Compound, Symmetry, Method, Result
K2GeOS2, C2/m, ML-r2SCAN+rVV10 shifted to the HSE06 gap, n at 589 nm 1.88
"Hg₀.₀₆₂₅Zn₀.₃₇₅Cd₀.₅₆₂₅S₀.₁₈₇₅Se₀.₈₁₂₅/In₀.₃₇₅Ga₀.₆₂₅As₀.₈₁₂₅P₀.₁₈₇₅ heterojunction, strained to In₀.₆₈₇₅Al₀.₃₁₂₅As (110)", -, ML-HSE06+SOC, predicted Eg(In₀.₃₇₅Ga₀.₆₂₅As₀.₈₁₂₅P₀.₁₈₇₅) 0.514 eV